Output of a DFT surrogate for known or invented materials (not simulated directly):

an ML model of a dielectric-dependent hybrid with spin–orbit coupling gives the PbZrO3/La0.5Bi0.5InO3 heterojunction grown on SrZr0.75Sn0.25O3(001) (remark: this method failed a lab check) an Ec(La0.5Bi0.5InO3) - Ec(PbZrO3) of 0.4 eV.
ML-r²SCAN+rVV10 with HSE06 band edges gives the NbN(100)/1L PdS2 junction (remark: this method failed a lab check) a φBn of 0.8 eV.
ML-r2SCAN gives the crystalline NiPt–HfO2 interface (remark: a learned potential made the glass) a work of adhesion Wad for rigid separation of 1.4 J/m2.
ML-r2SCAN predicts that BaBeSiSe4 (Ama2) (at 300 K) has an isotopically pure lattice thermal conductivity of 2.3 W/m·K.
ML-HSEsol gives Ag2CuO2 (P43212) (remark: without LO-TO splitting) a top zone-centre optical mode of 599 1/cm.
ML-PBEsol with spin–orbit coupling gives AgTe2 (No. 164) an electrical resistivity at 300 K of 24 micro-ohm cm.
ML-r2SCAN predicts that Rb3Ge3Bi3Se8S4 (P21/c) has a compression modulus of 20 GPa.
ML-r²SCAN+rVV10 gives C9H13ClN2O6 (P21) a me* of 9 m_e.
ML-r²SCAN+rVV10 gives the (015) surface plane of Th4TbV2N7 (No. 71) a γ_surf of 1.9 J/m2.
ML-HSE06 predicts that Pm on Ge's site in BeGeP2 (I-42d) (remark: further charges may be stable; 4f levels left out) has a charge-state transition level (0/1−) referenced to the VBM of 0.3 eV.
an ML model of the study of adsorption in HSE06 (starting from r²SCAN's structures) predicts that the (110) surface plane of Bi2WO10Te2 (No. 15) has a ΔE_ads(CO) at the HSE06 level of -0.2 eV.
ML-r²SCAN+rVV10 with HSE06 band edges gives the ScN(001)–Ga(010) interface a φBn of -0.2 eV.
ML-r2SCAN gives the (112) surface of MgSn (P4/mmm) a γ_surf of 0.5 J/m2.
ML-r²SCAN+rVV10 predicts that BL Sb4Te3S3 (remark: this method failed a lab check) has a work of separation W_sep of 0.30 J/m2.
ML-r2SCAN gives Zn3PN (No. 62) a static dielectric constant of 34.
ML-HSE06 gives Ba6TeS5 (C2/m) a predicted bandgap of 2.7 eV.
ML-r2SCAN predicts that Hf on O-terminated diamond(110) has an interfacial energy γ of -4.9 J/m2.
ML-HSE06 with spin–orbit coupling predicts that the Si0.15625Ge0.84375/Si0.71875Ge0.28125 heterojunction grown on Si0.0625Ge0.9375(001) (remark: this method failed a lab check) has an Ev(Si0.15625Ge0.84375) - Ev(Si0.71875Ge0.28125) of 0.3 eV.
ML-r²SCAN+rVV10 predicts that PuTlKCl6 (No. 163) has a me* of 31 m_e.
ML-r2SCAN gives teepleite (Na2BO4H4Cl) a predicted bandgap of 5.8 eV.
ML-r²SCAN+rVV10 predicts that non-crystalline gallium-germanium-tellurium-selenium (39 at.% Ga, 12 at.% Ge, 17 at.% Te and 32 at.% Se) (remark: a learned potential made the glass) has an energy of formation of -0.4 eV per atom.
ML-r²SCAN+rVV10 predicts that the YInO3(10-10)/CuGaS2(101) interface (remark: this method failed a lab check) has a W_sep of 1.1 J/m2.
ML-HSE06 gives Cu2Ga2In2Hf2Se7S4 (No. 2) a predicted bandgap of 1.5 eV.
ML-r2SCAN predicts that Ca2La4Cu3Si9Rh12 (P-4m2) has an E_form of -0.9 eV per atom.